Values estimated by a neural network for possibly hypothetical materials:

1. NaAlP₂S₆ (space group Fdd2, no. 43): ML-HSE06 ε∞ 4.20
2. CaGa₂O(BO₃)₂ (space group R32, no. 155): ML-r2SCAN high-frequency dielectric constant ε∞ (r2SCAN) 2.58
3. Sr₂Ca₂CePb₄S₁₀ (space group C2/m, no. 12): ML-r2SCAN high-frequency dielectric constant ε∞ (r2SCAN) 7.31
4. rubidium metaphosphate (RbPO₃) (space group Cc, no. 9): ML-r2SCAN ε∞ 2.26
5. NaAu₂PS₄ (space group Cmm2, no. 35): ML-HSE06 ε∞ 5.34
6. copper tungstate (CuWO₄) (space group P1̄, no. 2): ML-HSE06 ε∞ 4.51
7. DyWB4 (space group Pbam): ML-HSE06 ε∞ 26.6
8. PbNiSi2O6 (space group C2/c): ML-r2SCAN high-frequency dielectric constant ε∞ (r2SCAN) 3.74
9. W13Mo3S31 (space group R3m): ML-HSE06 ε∞ 10.7
10. HgCaSi₂As₄ (space group P1̄, no. 2): ML-r2SCAN high-frequency dielectric constant ε∞ (r2SCAN) 11.9
11. Cs₃K₄Na₂V₃Se₁₂ (space group P1, no. 1): ML-HSE06 ε∞ 4.25
12. K₂RbBiF₆ (space group Fm3̄m, no. 225): ML-HSE06 ε∞ 2.01